the tetragonal Ba3Sr8CaAu8(211) surface [P4/mbm] was studied in ML-r²SCAN, where its surface formation energy equals 0.5 J/m². Within ML-r2SCAN with HSE06 band edges, a Ta5B6 contact on Si(110) (remark: this method failed a lab check) is found to have an n-type SBH of 0.5 eV. Sr2ZnBiAs [P21/m] was studied in ML-r2SCAN+rVV10 (remark: without LO-TO splitting), where its top zone-centre optical mode equals 263 cm^-1. Within ML-r2SCAN+rVV10 with HSE06 band edges, a cubic LaH2(111)/hexagonal AlN(11-20) stack, fit 3 (remark: this method failed a lab check) is found to have an n-type SBH of 2.3 eV.